Rough figures, taken from calculations and perturbed at random

With approximate HSE06, we obtain for hydrogen in an interstitial position paired with boron substituting for gallium in gallium(III) nitride an E_b (energy cost of separating the pair) for neutral pair from neutral constituents of 1.26 eV.

With approximate HSE06, we obtain for a carbon-site vacancy paired with magnesium substituting for silicon in 4H-silicon carbide (No. 186) an E_b (energy cost of separating the pair) for (Mg_Si-V_C) (q = +1) formed from Mg_Si (q = -1) + V_C (q = +2) of 2.45 eV.

With approximate HSE06, we obtain for hydrogen in an interstitial position paired with fluorine substituting for oxygen in ordered Hf0.5Zr0.5O2 (No. 7) (chemically ordered alloy) an E_b (energy cost of separating the pair) for (F_O-H_i) (q = -2) formed from F_O (q = -1) + H_i (q = -1) of 0.71 eV.

Calculations on Be on Ga's site next to a vacancy of In in CuAu-I ordered InGaAs2 (P-4m2) (an ordered alloy) with approximate HSE06 (remark: Be_Ga–v_In(0) can rearrange into a lower defect; the host may rearrange around Be_Ga–v_In(0); Be_Ga–v_In can rearrange into a lower defect; v_In can rearrange into a lower defect) yield an E_b (energy cost of separating the pair) for E_F at midgap of 0.47 eV.

With approximate HSE06, we obtain for La on Hf's site next to a vacancy of O in monoclinic HfO2 (P21/c) an E_b (energy cost of separating the pair) for (La_Hf-V_O) (q = +1) formed from La_Hf (q = -1) + V_O (q = +2) of 1.19 eV.

With approximate HSE06, we obtain for O on F's site next to interstitial F in CaF2 (Fm-3m) (remark: O_F–F_i(+1) has rearranged away from the named sites; the host may rearrange around O_F(+1)) an E_b (energy cost of separating the pair) for (O_F-F_i) (q = +1) formed from O_F (q = +1) + F_i (q = 0) of 1.91 eV.

With approximate HSE06, we obtain for B on Si's site next to Zr on Si's site in alpha-quartz SiO2 (P3221) (remark: the host may rearrange around B_Si–Zr_Si(+1)) an E_b (energy cost of separating the pair) for (B_Si-Zr_Si) (q = +1) formed from B_Si (q = +1) + Zr_Si (q = 0) of 0.37 eV.

With approximate HSE06, we obtain for C on O's site next to interstitial F in bixbyite In2O3 (Ia-3) (remark: C_O–F_i(+2) can rearrange into a lower defect; the host may rearrange around C_O(+4); F_i can rearrange into a lower defect) an E_b (energy cost of separating the pair) for (C_O-F_i) (q = +2) formed from C_O (q = +4) + F_i (q = -1) + e⁻ of 1.68 eV.

With approximate HSE06, we obtain for nitrogen substituting for oxygen paired with nitrogen substituting for oxygen in beta-gallium(III) oxide an E_b (energy cost of separating the pair) for (N_O-N_O) (q = +2) formed from N_O (q = +1) + N_O (q = +1) of 2.65 eV.

Calculations on hydrogen in an interstitial position paired with a germanium-site vacancy in alpha-quartz germania with approximate HSE06 (remark: v_Ge–H_i(-3) may not be converged; v_Ge–H_i can rearrange into a lower defect; v_Ge(-4) may not be converged; v_Ge can rearrange into a lower defect; the host may rearrange around H_i(-1)) yield an E_b (energy cost of separating the pair) for E_F at the CBM of 2.49 eV.

With approximate HSE06, we obtain for antisite zinc on the gallium sublattice paired with tin substituting for indium in IGZO (No. 10) (chemically ordered alloy) an E_b (energy cost of separating the pair) for E_F at midgap of 0.35 eV.

Calculations on C on O's site next to C on O's site in α-Al2O3 (R-3c) with approximate HSE06 (remark: a level of C_O–C_O may be missing) yield an E_b (energy cost of separating the pair) for (C_O-C_O) (q = -2) formed from C_O (q = -1) + C_O (q = -1) of 0.73 eV.

With approximate HSE06, we obtain for a substitutional tellurium dopant paired with a substitutional arsenic dopant in silicon an E_b (energy cost of separating the pair) for neutral pair from neutral constituents of 0.85 eV.

Calculations on a vacancy of W next to interstitial H in 2H-WS2 (P63/mmc) with approximate HSE06 yield an E_b (energy cost of separating the pair) for (V_W-H_i) (q = -1) formed from V_W (q = -2) + H_i (q = +1) of 2.22 eV.

Calculations on hydrogen in an interstitial position paired with phosphorus substituting for selenium in 2H-tungsten diselenide (No. 194) with approximate HSE06 yield an E_b (energy cost of separating the pair) for (P_Se-H_i) (q = 0) formed from P_Se (q = -1) + H_i (q = +1) of 1.83 eV.

With approximate HSE06, we obtain for zirconium substituting for lanthanum paired with strontium substituting for lanthanum in A-type lanthana (remark: a level of Zr_La(0) may be missing) an E_b (energy cost of separating the pair) for neutral pair from neutral constituents of 4.84 eV.